formula; space group; method; result
YMnRh4; F-43m; ML-r2SCAN; bulk modulus 175 GPa
Cu4Fe2GaMnO12; R32; ML-HSE06; energy of formation -1.2 eV/atom